Calculated results with some random noise added

approximate HSE06 run on rock-salt MgO, Li on Mg's site next to N on O's site finished: transition level for 0/-1 relative to the VBM = 1.27 eV
approximate HSE06 run on quartz-type GeO2, nearest-neighbour pair of a single H interstitial and substitutional Y on the Ge site finished: +1/0 level, VBM-referenced = 0.8 eV
approximate HSE06 run on β-Ga2O3 in C2/m, substitutional Sn on the Ga site immediately neighbouring substitutional N on the O site finished: transition level above valence band (+2/+1) = 1.07 eV
approximate HSE06 run on wurtzite GaN, nearest-neighbor pair of germanium replacing a gallium atom and carbon replacing a nitrogen atom finished: +1/0 level, VBM-referenced = 0.64 eV
approximate HSE06 run on quartz (SiO2) in P3221, nearest-neighbour configuration of a vacancy left by a missing Si atom and Sn occupying one Si site (remark: Sn_Si–v_Si(0) may not be converged; Sn_Si–v_Si(-1) can rearrange into a lower defect; Sn_Si–v_Si can rearrange into a lower defect) finished: thermodynamic 0/-1 level above the valence band = 3.04 eV
approximate HSE06 run on zinc-blende SiGe, complex of boron replacing a silicon atom and a vacant germanium site, an ordered alloy (remark: B_Si–v_Ge(0) can rearrange into a lower defect; B_Si–v_Ge(-1) can rearrange into a lower defect) finished: 0/-1 charge-state transition energy above the VBM = 0.82 eV
approximate HSE06 run on ferroelectric orthorhombic HfO2, scandium at a hafnium site beside a nitrogen atom occupying an oxygen site finished: thermodynamic charge transition level (+3/+2) from the valence band = 1.32 eV
approximate HSE06 run on zinc-blende GaAs in F-43m, Ga on As's site next to S on As's site finished: energy of the 0/-1 transition above the valence band top = 0.77 eV